Machine-learning estimates for real and hypothetical materials:

LaCu4As3 in P4/mmm, No. 123 | ML-DFT-r2SCAN | predicted band-gap energy 0.0 eV
Pm-3m PdCu3(111) on F-43m SiGe(110) | ML-r²SCAN+rVV10 (remark: this method failed a lab check) | work of separation W_sep 2.8 J/m2
C12H12NO2P in I41/a, at 300 K | ML-r²SCAN+rVV10 | isotopically pure lattice thermal conductivity 1.4 W/(m K)
Zr(0001) on LaScO3(100) (orthorhombic perovskite structure) | ML-r²SCAN+rVV10 with HSE06 band edges | n-SBH 1.3 eV
(0 0 1)-oriented B3AlSb4 surface in I4/mcm, No. 140 | ML-DFT-r2SCAN | H2O adsorption energy using the regularized-restored SCAN (r²SCAN) functional -0.7 eV
GdSi/diamond(111) interface | ML-DFT-r2SCAN | interface energy E_int 3.1 J/m2
C14H14CdN2O5 in P-1, No. 2, silicon substituting for nitrogen (Si_N), in the growth that favours it most | ML-r²SCAN with HSE06 band edges (remark: further charges may be stable) | E_form (EF at midgap) 5.1 eV
NaCo2F6 in I422 | ML-DFT-HSE06 | high-frequency dielectric constant 2.7
1L GaTe/Ta(110) | ML-r²SCAN+rVV10 | ideal work of separation (unrelaxed) 1.6 J/m2
TlIn3Te5 in R32, No. 155 | ML-r²SCAN and r²SCAN+rVV10 | high-frequency dielectric constant 9
R-3m PdCoO2(01-12) contact to Fd-3m Gd2Ti2O7(110) | ML-r²SCAN+rVV10 with HSE06 band edges (remark: this method failed a lab check; 4f levels left out) | n-SBH 1.4 eV
Pca21 CoAsS(010) on a P-3m1 SrMg2As2(10-11) substrate | ML-r²SCAN+rVV10 with HSE06 band edges | ΔEv (film relative to the substrate) -0.8 eV
LaInO3 in Pca21, No. 29 | ML-DFT-r2SCAN | static relative permittivity 22
ScAlTiO5 in Cmc21, No. 36 | ML-DFT-r2SCAN | high-frequency dielectric constant 4.2
Rb4Fe2Sn3O10 in C2/c, No. 15 | ML-HSE06, on the structure from r²SCAN+U | high-frequency dielectric constant 3.4
Li2Zn(TeO4)2·2H2O in P-1 | ML-DFT-r2SCAN | rigidity modulus 30 GPa
Nb2Fe5GaB2 in Pbam, No. 55 | ML-DFT-r2SCAN | ΔHf -0.2 eV/atom
BaPt4Li6 in P-6m2 | ML-DFT-r2SCAN | predicted band-gap energy 0.0 eV
NaAg2F4 in I41/amd, No. 141 | ML-DFT-r2SCAN | ΔHf -1.7 eV/atom
(0 0 1)-oriented FeGa surface in Pnma, No. 62 | ML-DFT-r2SCAN | CH3 adsorption energy using the regularized-restored SCAN (r²SCAN) functional 0.6 eV
amorphous As49Sc29La22 oxynitride with 36% N | ML-DFT-r2SCAN (remark: a learned potential made the glass) | formation energy -2.2 eV/atom
Bi2O2Te in I4/mmm, No. 139, lead substituting for bismuth (Pb_Bi) | an ML model of the study of a defect (r²SCAN, against HSE06's band edges) (remark: further charges may be stable) | defect formation energy E_f (EF at midgap, most favorable chemical potentials) 0.3 eV
BaCa5Zn6 in Cmmm, No. 65 | ML-DFT-r2SCAN | rigidity modulus 21 GPa
Pm-3m AuZn(100) contact to Fm-3m PbS(100) | ML-r²SCAN+rVV10 with HSE06 band edges (remark: this method failed a lab check) | n-SBH -0.2 eV